Surrogate-model predictions

Calculations on Na_i-Pd_Si in 4H-silicon carbide with estimated hybrid DFT (HSE06) (remark: shallow levels aren't counted) yield a (+1/0) defect level above the top of the valence band of 0.66 eV.
Calculations on N_O-Cu_Hf in ferroelectric orthorhombic hafnia with ML-estimated hybrid DFT (HSE06) (remark: shallow levels aren't counted) yield a (+3/+2) defect level above the top of the valence band of 1.25 eV.